Estimates, from a fitted model

> what's the room-temperature ML-estimated Young's modulus of Ta<sub>0.44</sub>Nb<sub>0.009</sub>V<sub>0.001</sub>Mo<sub>0.55</sub>C?
479 GPa
> what's the room-temperature ML-estimated bandgap of Ga<sub>0.9</sub>Hg<sub>0.08</sub>Sb<sub>0.92</sub>Te<sub>0.1</sub>?
0.67 eV